ML estimates for known or invented materials

Task: estimate the ML-DFT-r2SCAN result for HfTiNi2Cu2Al2 [P-4m2, #115].
Answer: B_0 161 GPa

Task: estimate the ML-DFT-r2SCAN result for PdNi2Sn [Fm-3m, #225].
Answer: B_0 177 GPa

Task: estimate the ML-DFT-r2SCAN result for Hf3Th8CrCo12Si12 [Pnma, #62].
Answer: B_0 138 GPa

Task: estimate the ML-DFT-r2SCAN result for Zr2AlGa3 [P-4m2, #115].
Answer: B_0 111 GPa

Q: What does ML-r2SCAN+U give for Na2Co5O10 [P21/m, #11]?
A: The B_0 is 80 GPa.

Q: What does ML-DFT-r2SCAN give for Ag12Zn3Ga [P2/m]?
A: The B_0 is 104 GPa.

Q: What does ML-r2SCAN+U+rVV10 give for Cu2Ga4O7 [C2/m, #12]?
A: The B_0 is 171 GPa.

Q: What does ML-DFT-r2SCAN give for IrCu3 [Pm-3m, #221]?
A: The B_0 is 207 GPa.

Q: What does ML-DFT-r2SCAN give for Pt4Pd3Au [Pmm2, #25]?
A: The B_0 is 219 GPa.

Q: What does ML-DFT-r2SCAN give for B2SbO5 [C222]?
A: The B_0 is 69 GPa.

Task: estimate the ML-r2SCAN+rVV10 result for NaCr2Te4 [R-3m, #166].
Answer: B_0 37 GPa

Task: estimate the ML-r2SCAN+rVV10 result for BaCeAsSb [F-43m, #216].
Answer: B_0 50 GPa

Task: estimate the ML-DFT-r2SCAN result for Hf6Zr6N13 [P-3m1].
Answer: B_0 252 GPa

Q: What does ML-DFT-r2SCAN give for Sc3AsSe3 [I4132]?
A: The B_0 is 60 GPa.

Q: What does ML-DFT-r2SCAN give for InGa2IrO2 [Cmcm, #63]?
A: The B_0 is 131 GPa.

Task: estimate the ML-DFT-r2SCAN result for TiFePd6 [P4/mmm, #123].
Answer: B_0 190 GPa